Machine-learning estimates (not first-principles results)

- GaIn3MgV5 [P63/m]: ML-DFT (r2SCAN) Poisson ratio 0.230
- CdZnS2 [Pmn21]: ML-r²SCAN+rVV10 Poisson ratio 0.343
- Bi2MgNi [P-3m1]: ML-DFT (r2SCAN) Poisson ratio 0.329
- Cr3In8Mg3Mn16Sc6 [R3m]: ML-DFT (r2SCAN) Poisson ratio 0.242
- Ge4IrPd6 [P-6m2]: ML-DFT (r2SCAN) Poisson ratio 0.390
- SrNi2 [Fd-3m]: ML-DFT (r2SCAN) Poisson ratio 0.322
- Ge4Sn5Te5 [R3]: ML-r²SCAN+rVV10 Poisson ratio 0.277
- Al6Sn5 [P63/mmc]: ML-DFT (r2SCAN) Poisson ratio 0.336
- Al14Co4InRh15 [R3m]: ML-DFT (r2SCAN) Poisson ratio 0.285
- IrTa2Zr [P21/c]: ML-DFT (r2SCAN) Poisson ratio 0.329
- Fe6HfMo2 [R-3c]: ML-DFT (r2SCAN) Poisson ratio 0.288
- Y5AlGa2 [I4/mcm]: ML-DFT (r2SCAN) Poisson ratio 0.245
- As3NiO11P [Pmmn]: ML-DFT (r2SCAN) Poisson ratio 0.239
- Co3Cu8FeGa2V8 [R-3m]: ML-DFT (r2SCAN) Poisson ratio 0.308
- NbNiAs2 [Pnma]: ML-r²SCAN+rVV10 Poisson ratio 0.273
- MgRhZr2 [Cmcm]: ML-DFT (r2SCAN) Poisson ratio 0.340
- Au3Mg2Zn [P6/mmm]: ML-DFT (r2SCAN) Poisson ratio 0.365
- IrAuFe2 [P-3m1]: ML-DFT (r2SCAN) Poisson ratio 0.374
- Ga2LaNiRh [I-4m2]: ML-DFT (r2SCAN) Poisson ratio 0.339
- CoGe4Rh2 [C2/m]: ML-DFT (r2SCAN) Poisson ratio 0.297
- C14H21N3OS [P-1]: ML-r²SCAN+rVV10 Poisson ratio 0.297
- Na2Ca3CN4 [I4/mmm]: ML-DFT (r2SCAN) Poisson ratio 0.335
- Ca16La3ZnIn6Sn2 [P-3m1]: ML-DFT (r2SCAN) Poisson ratio 0.233
- Ca2F8GaV [P2/m]: ML-r²SCAN+U Poisson ratio 0.316
- FePt4Sn3Y2 [P-4m2]: ML-DFT (r2SCAN) Poisson ratio 0.431
- Ba2Zn3 [P-42m]: ML-DFT (r2SCAN) Poisson ratio 0.340
- InPd2Ru3 [P4/mmm]: ML-DFT (r2SCAN) Poisson ratio 0.317
- SrAgSi [P63/mmc]: ML-DFT (r2SCAN) Poisson ratio 0.293
- Ba2Ge [Pnma]: ML-DFT (r2SCAN) Poisson ratio 0.276
- SrIr2Pd [R3m]: ML-DFT (r2SCAN) Poisson ratio 0.325
- ordered Ba2.5Sr0.5Zn3Sn4Pd [Amm2]: ML-DFT (r2SCAN) Poisson ratio 0.286
- AsSc2Se [P63/mmc]: ML-DFT (r2SCAN) Poisson ratio 0.228